Rough figures, taken from calculations and perturbed at random.

Turning to F on O's site next to O on N's site in Si2N2O (Cmc21), the approximate HSE06 binding energy (positive if they attract) (Fermi level at the valence band's top) amounts to about -0.91 eV.
Note on In on Ga's site next to interstitial Ga in wurtzite GaN (P63mc): binding energy (positive if they attract) (In_Ga(0) + Ga_i(+1) → In_Ga–Ga_i(+1)) with approximate HSE06 is about 0.60 eV.
For the C-In pair (C(O)–In(Ga)) in beta-gallium oxide (C2/m, No. 12), we find the approximate r2SCAN binding energy (positive if they attract) (C_O(-1) + In_Ga(0) → C_O–In_Ga(-1)) to be -0.4 eV.
At the approximate HSE06 level, the binding energy (positive if they attract) (Fermi level at mid-gap) for the Al-Ti pair (Al(Ga)–Ti(Ga)) in beta-gallium oxide (C2/m, No. 12) is about 0.10 eV.
For the binding energy (positive if they attract) (Fermi level at the conduction band's bottom) of the F-vacancy pair (F(O)–V(O)) in anatase titanium dioxide (I4₁/amd, No. 141), approximate HSE06 yields -0.3 eV.
Method: approximate r2SCAN; property: binding energy (positive if they attract) (O_i(0) + O_i(+2) → O_i–O_i(+2)); structure: interstitial O next to interstitial O in HfO2 (Pca21) (remark: the host may rearrange around O_i(+2)); value: about 0.45 eV.
The predicted binding energy (positive if they attract) (Al_Ga(0) + As_N(+1) → Al_Ga–As_N(+1)) for the Al-As pair (Al(Ga)–As(N)) in wurtzite gallium nitride, using approximate HSE06, is about -0.3 eV.
As for the Ge-Ge pair (Ge(Y)–Ge(Y)) in cubic yttrium oxide (Ia-3, No. 206), the binding energy (positive if they attract) (Ge_Y(-1) + Ge_Y(+1) → Ge_Y–Ge_Y(0)) with approximate r2SCAN comes out at 1.14 eV.
If you need the binding energy (positive if they attract) (Fermi level at the valence band's top) for the Mg-vacancy pair (Mg(Si)–V(O)) in alpha-quartz silica (remark: the host may rearrange around Mg_Si–v_O(+2); a lower state of Mg_Si–v_O(+2) may be missing; Mg_Si–v_O(+2) may not be converged; the host may rearrange around Mg_Si(+1); a lower state of Mg_Si(+1) may be missing), approximate HSE06 gives about 1.91 eV.
At the approximate HSE06 level, the binding energy (positive if they attract) (Fermi level at mid-gap) for the N-Zn pair (N(As)–Zn(Ga)) in ZB gallium arsenide is 0.2 eV.
